Approximate values from a learned model for known or invented materials

Crystal; Method; Remark; Interfacial work of separation [J m-2]
Al(111) on ReO3(110) (rhenium trioxide structure); ML-r2SCAN+rVV10; this method failed a lab check; 1.93
TiAl(101) on Ta2O5(110) (B-type pentoxide structure); ML-r2SCAN+rVV10; this method failed a lab check; 1.73
Ta (110)/rock salt-type TaC (001) interface; ML-r2SCAN+rVV10; this method failed a lab check; 3.85
V (110)/orthorhombic perovskite-type SrHfO3 (001) interface; ML-r2SCAN+rVV10; this method failed a lab check; 2.39
Rh (001)/ruthenium diboride-type OsB2 (110) interface; ML-r2SCAN+rVV10; this method failed a lab check; 4.89
W (110)/MnP-type PdSi (011) interface; ML-r2SCAN+rVV10; this method failed a lab check; 3.88
Pt (111)/Sr-terminated cubic perovskite-type SrVO3 (001) interface; ML-r2SCAN+rVV10; this method failed a lab check; 1.46
CoAl(110) on Ta3N5(011) (pseudobrookite structure); ML-r2SCAN+rVV10; this method failed a lab check; 1.76
Ta (110)/spinel-type ZnAl2O4 (001) interface; ML-r2SCAN+rVV10; this method failed a lab check; 1.49
V (110)/C40-type TaSi2 (0001) interface; ML-r2SCAN+rVV10; this method failed a lab check; 5.22
Ag(111) on SrMoO4(001) (scheelite structure); ML-r2SCAN+rVV10; this method failed a lab check; 0.50
Os(0001) on WB(110) (α-MoB structure); ML-r2SCAN+rVV10; this method failed a lab check; 4.79